Zn3(BO3)(VO4) (Cm) by ML-DFT-r2SCAN => m*_DOS,h 3.54 m0
LaHfO2(AsO4) (Pbcn) by ML-r2SCAN+rVV10 => crystal density 6.67 g cm⁻³